# Output of a DFT surrogate for possibly hypothetical materials (not calculations)

hexagonal SrCo2Ga9 (space group P6/mmm, No. 191) by ML-PBEsol → shear modulus 53 GPa
Pd(001) on Sr-ended SrHfO3(010) (orthorhombic perovskite structure) by ML-r2SCAN+rVV10 with HSE06 band edges → electron barrier 3.1 eV
(110)-oriented tetragonal Ca2V4Ni4P11 surface (space group I4mm, No. 107) by ML-r2SCAN+rVV10 → surface energy 1.3 J/m²
Hf3SiO8 (space group P2), (111) surface by ML-r²SCAN → surface energy 1.4 J/m²
triclinic V6Rh7Bi7 (space group P1, No. 1), substitutional Si on the vanadium site (Si_V) by ML-HSE06 (remark: further charges may be stable) → transition level above valence band (0/-1) 0.6 eV
Fd-3m MgAl2O4(110) on I-4 ZnGa2Se4(100) by ML-r2SCAN+rVV10 (remark: this method failed a lab check) → work of separation 0.6 J/m²
K2Te (110) on Sr2SnS4 (010) by ML-r2SCAN+rVV10 (remark: this method failed a lab check) → work of separation 0.6 J/m²
(001)-oriented triclinic MgMnCuAs2O8 surface (space group P-1, No. 2), from the bulk band edges by ML-r²SCAN → ionization potential 6.2 eV